Rough figures, taken from calculations and perturbed at random

1. Si-I, single S atom replacing Si paired with Bi occupying one Si site at nearest-neighbour distance: approximate HSE06 binding energy for Bi_Si(+1) + S_Si(0) → Bi_Si–S_Si(+1) 1.15 eV
2. 4H-SiC, 1NN complex of the B_C substitutional defect with the Be-on-Si substitution: approximate HSE06 (remark: B_C–Be_Si can rearrange into a lower defect) binding energy of the complex formed via B_C(-1) + Be_Si(-1) → B_C–Be_Si(-2) -0.62 eV
3. β-Ga2O3, Li-on-Ga substitution in the first coordination shell of Ca at a site normally held by Ga: approximate HSE06 0/-1 thermodynamic level (from VBM) 1.68 eV
4. wurtzite AlN, Al vacancy paired with interstitial H: approximate HSE06 (remark: v_Al can rearrange into a lower defect) pair binding energy at total charge -1 3.92 eV
5. ferroelectric orthorhombic HfO2, F_O substitution paired with lanthanum substituting for hafnium: approximate HSE06 binding energy (positive if they attract) (Fermi level at mid-gap) 0.32 eV
6. Y2O3, Ge_Y + V_Y complex carrying total charge -2, bixbyite: approximate r2SCAN migration energy (in all three dimensions) 2.54 eV
7. Hf0.5Zr0.5O2 in hafnia's polar orthorhombic form, with Hf and Zr in alternate (001) planes, Ti_Hf substitutional defect in the first coordination shell of Y substituting for Zr: approximate HSE06 E(-1/-2) − E_VBM 3.74 eV
8. θ-Al2O3, empty Al lattice site in the first coordination shell of the F_O substitutional defect: approximate HSE06 binding energy in the neutral charge state 6.67 eV
9. wurtzite GaN, C_Ga substitutional defect and an interstitial N atom on neighbouring sites: approximate HSE06 thermodynamic charge transition level (+3/+2) from the valence band 0.66 eV
10. zircon-type HfSiO4, B at a Si site paired with a H atom at an interstitial site: approximate HSE06 binding energy with the Fermi level at mid-gap 1.28 eV
11. monoclinic ZrO2, Ca on Zr's site next to a vacancy of O: approximate HSE06 0/-1 transition level relative to the CBM (downward) 1.46 eV
12. cubic Sc2O3, nitrogen at an oxygen site beside nitrogen at an oxygen site: approximate HSE06 defect-pair binding energy for N_O(-1) + N_O(-1) → N_O–N_O(-2) 0.05 eV
13. beta-Si3N4 [P63/m], O interstitial beside substitutional B on the Si sublattice: approximate HSE06 (remark: B_Si–O_i(+1) can rearrange into a lower defect; B_Si–O_i(0) can rearrange into a lower defect; B_Si–O_i can rearrange into a lower defect) thermodynamic charge transition level (+1/0) from the valence band 0.42 eV
14. hexagonal La2O3, nearest-neighbour pair of Al occupying one La site and substitutional Sr on the La site: approximate HSE06 energy of the 0/-1 transition above the valence band top 0.79 eV
15. zinc-blende AlAs, Be_Al + V_Al complex, q = -4: approximate HSE06 (remark: The guest and the vacancy have formal charges of one sign, so they may repel, and be kept together only by the definition) migration energy (in all three dimensions) 2.07 eV
16. ZB GaAs, Mg replacing a Ga atom paired with a Zn_Ga substitution: approximate HSE06 (remark: Mg_Ga–Zn_Ga(-1) may not be converged) transition level above valence band (-1/-2) 0.32 eV
17. α-quartz SiO2, single Sn atom replacing Si and one B atom in place of a host Si atom on neighbouring sites: approximate HSE06 (remark: the host may rearrange around B_Si–Sn_Si(-3); B_Si–Sn_Si(-3) may not be converged) ε(-1/-3) above the valence band maximum 7.09 eV
18. zinc-blende InP [F-43m], oxygen atom occupying a phosphorus site next to selenium substituting for phosphorus: approximate HSE06 (remark: the host may rearrange around O_P–Se_P(0)) ε(+2/0) above the valence band maximum 1.09 eV
19. rutile GeO2, N on the O site beside a F_O substitution: approximate HSE06 (remark: F_O–N_O(+4) may not be converged) binding energy of the pair in charge state +4 -0.09 eV
20. Ta, H on interstitial sites, bcc: approximate r2SCAN migration energy (in all three dimensions) 0.19 eV
21. orthorhombic Si2N2O, complex of a vacant silicon site and interstitial hydrogen: approximate HSE06 (remark: v_Si(-3) may not be converged; v_Si can rearrange into a lower defect) pair binding energy (v_Si(-3) + H_i(+1) → v_Si–H_i(-2)) 4.05 eV
22. ZnTe, Ga_i carrying total charge +1, zinc-blende: approximate r2SCAN rate-limiting migration barrier (in all three dimensions) 1.23 eV
23. fluorite CaF2, Na on the Ca site next to Na substituting for Ca: approximate HSE06 binding energy for all-neutral constituents 0.36 eV